Estimates, from a fitted model

Each compound, then its ML-estimated energy of formation [eV/atom]
Tb6Br4O2 -2.22
TaKBr6 -1.33
FeErLiO3Cl -2.60
Na2BaI2O7 [No. 15] -1.43
Sb3Pd5 -0.51
YHS -1.73
K7PS6 -1.28
AuCu3Se2 -0.16
PdCr2S4 -0.77
CoClO -1.01
CuH2 0.13
AgCs2AsCl6 -1.41
W3Co7 -0.03
SrGeAs -0.78
Re2Sc2S7 -1.21
NiAl2H8 -0.02
Tm3B2N5 -1.60
As2H4O3 -0.78
BiFeS -0.27
Si2Pb3O10 -1.72
Ga2Ta -0.21
YMg2Sb21Mo9 -0.22
WReKS6 -0.69
Sr2SbO3N -2.10